# Properties predicted by machine learning for known or invented materials (not simulated directly)

ML-r2SCAN+SOC run on C12F32Ge2O9 (C2) finished: conduction spin splitting = 0.0 meV
ML-r2SCAN+SOC run on triclinic C38Cl34N6 (#2) finished: conduction spin splitting = 0.0 meV